Machine-learning estimates, not calculations

Fm-3m Pd(100) on Aea2 Si2CN4(100)
functional: ML-predicted r2SCAN+rVV10
remark: this method failed a lab check: work of separation
ideal work of separation (W_sep): 1.65 J/m2

AlTi4N3(0001)/YH2(110) interface
functional: ML-predicted r2SCAN+rVV10
ideal work of separation (W_sep): 2 J/m2